{"compound": "ScZr₂C", "space_group": "No. 194", "method": "ML-r2SCAN", "interband imaginary permittivity ε″ at 1.25 eV": 21.8}
{"compound": "Cs₃K₅H₈", "space_group": "No. 166", "system": "at 300 K", "method": "ML-r2SCAN", "lattice thermal conductivity [W/(m·K)]": 1.48}
{"compound": "CsMgBO3", "space_group": "P213", "method": "ML-r2SCAN", "predicted logarithmic volume derivative of the minimum direct bandgap [eV]": -6.03}
{"compound": "ZnB₁₂C₂", "space_group": "No. 74", "method": "ML-r²SCAN shifted to the HSE06 gap", "predicted absorption edge offset above E_g [eV]": 0.501}
{"compound": "Ba2NpS4", "space_group": "Pbam", "method": "ML-r²SCAN+rVV10 and r²SCAN", "band center of the strongest IR absorption [cm⁻¹]": 181}
{"compound": "Y(SO₃)Cl", "space_group": "No. 62", "method": "ML-r2SCAN", "sum of IR intensities [km/mol]": 3839}
{"compound": "Sr₄Se₃", "space_group": "No. 166", "method": "ML-r²SCAN+rVV10", "color coordinate L*": 42.8}
{"compound": "C₃HO₆Tb", "space_group": "No. 12", "method": "ML-r2SCAN", "energy offset between the first and second valence bands [eV]": 0.036}
{"compound": "VRuP", "space_group": "No. 62", "method": "ML-r2SCAN", "plasma frequency along the direction where it is lowest [eV]": 0.77}
{"compound": "LiZr7Nb7Co14Pt3", "space_group": "Cm", "method": "ML-r2SCAN", "reflectivity for light of wavelength 650 nm [%]": 57.4}
{"compound": "Y2Co3AuSi4", "space_group": "P-4m2", "method": "ML-r2SCAN", "width of the photon-energy range with hyperbolic dispersion [eV]": 0.000}
{"compound": "Mg₂CdSn", "space_group": "No. 123", "method": "ML-r2SCAN", "unscreened free-carrier plasma energy ħω_p [eV]": 8.38}
{"compound": "NbO(AsO4)", "space_group": "P4/n", "system": "interstitial H", "method": "ML-HSE06", "remark": "further charges may be stable", "charge-state transition level (+/0) under the CBM [eV]": 1.01}
{"compound": "Y₂CoAl", "space_group": "No. 123", "method": "ML-r2SCAN", "absolute DOS spin polarization at E_F [%]": 1.2}
{"compound": "Ba₂Lu₂Sn₆O₁₇", "space_group": "No. 34", "method": "ML-r2SCAN", "electron polaron binding energy [meV]": 99}
{"compound": "KBBr₃", "space_group": "No. 14", "method": "ML-r²SCAN+rVV10", "electron DOS effective mass [m0]": 1.78}
{"compound": "Li2Zr2Ni9Ag2Au9", "space_group": "Cmmm", "method": "ML-r2SCAN", "ρ [g/cc]": 12.9}
{"compound": "Y5ScMn3In2Co", "space_group": "P-62m", "method": "ML-r2SCAN", "elastic modulus (E) [GPa]": 91}
{"compound": "Sb₂TeSe₃", "space_group": "No. 1", "method": "ML-HSE06", "predicted E_g^dir (with SOC) [eV]": 0.97}
{"compound": "AlIBr4", "space_group": "C2/c", "method": "ML-r²SCAN+rVV10 shifted to the HSE06 gap", "Δn(λ → ∞)": 0.37}
{"compound": "MgZn₃Se₄", "space_group": "No. 215", "system": "at 300 K", "method": "ML-r2SCAN", "percentage of lattice thermal conductivity from wave-like tunnelling": 1.3}
{"compound": "LiMn₂Au₃O₈", "space_group": "No. 160", "method": "ML-r²SCAN+U", "predicted minimum direct band gap [eV]": 0.64}
{"compound": "NaAc₄CuO₈", "space_group": "No. 65", "method": "ML-r²SCAN shifted to the HSE06 gap", "n_c(589 nm)": 2.21}
{"compound": "RbCdPO₄", "space_group": "No. 4", "method": "ML-r2SCAN", "stiffness matrix element C66 [GPa]": 16.7}